# Neural-network predictions

We ran ML-HSE06 + SOC on an Al0.5625In0.4375As/Cd0.75Mg0.25S0.5Se0.5 heterostructure, pseudomorphic on In0.125Ga0.875Sb(110) (remark: this method failed a lab check) and found that its CBO (Cd0.75Mg0.25S0.5Se0.5 − In0.4375Al0.5625As) is -0.07 eV.
We ran ML-HSE06 + SOC on Ge/Hg0.625Zn0.375S on GaAs(110) (remark: this method failed a lab check) and found that its CBO (Hg0.625Zn0.375S − Ge) is -0.75 eV.